These calculated values have been blurred a little, so none is exact

Formula, Symmetry, Case, Theory, Remark, Result
α-quartz germanium dioxide, -, "B(i) diffusion, +1 charge state", approximate HSE06, -, migration barrier for 3D diffusion 3.11 eV
zincblende gallium phosphide, -, "Pd(i) diffusion, neutral", approximate r2SCAN, -, migration barrier for 3D diffusion 0.34 eV
diamond-cubic silicon, -, "Ni(i) diffusion, neutral", approximate HSE06, -, migration barrier for 3D diffusion 0.35 eV
fcc aluminum, -, diffusion of the Cu(Al)-V(Al) complex, approximate r2SCAN, -, migration barrier for 3D diffusion 0.75 eV
bcc niobium, -, F(i) diffusion, approximate r2SCAN, -, migration barrier for 3D diffusion 0.89 eV
MoS2, P63/mmc, "N migration by the interstitial mechanism, bulk 2H, charge 0, unpaired electrons: 1", approximate HSE06, -, energy barrier for migration within the (0 0 1) plane 2.45 eV
bulk 2H-tungsten diselenide, -, "Ge(i) diffusion, +2 charge state", approximate r2SCAN, "r2SCAN's barrier changed by -0.14 eV from the smaller supercell to the larger, so it may not be converged in the cell's size", energy barrier for migration within the (0 0 1) plane 1.36 eV
cuprite cuprous oxide, -, "H(i) diffusion, +1 charge state", approximate r2SCAN, -, migration barrier for 3D diffusion 0.12 eV